Crystal	Symmetry	Case	Functional	Phonon thermal conductivity κ_ph in grains of size 100 nm [W/(m K)]
Li2Ca2(CO3)3	Amm2	at 300 kelvin	ML-r²SCAN	2.11
CsGdF4	Pmma	at 300 kelvin	ML-r²SCAN	1.14
SbMnTe2Cl	Pnma	at 300 kelvin	ML-r²SCAN	0.76
Cd2Sn2SbAs3	C2	at 300 K	ML-r2SCAN+rVV10	2.44
LaPO4	I41/a	at 300 K	ML-r²SCAN	3.98
Be5(PO4)3F	P63/m	at 300 kelvin	ML-r²SCAN	8.5
CaMgCdSe3	C2/m	at 300 K	ML-r2SCAN+rVV10	1.05
AgLaCoWO6	P21	at 300 kelvin	ML-r2SCAN+U	1.75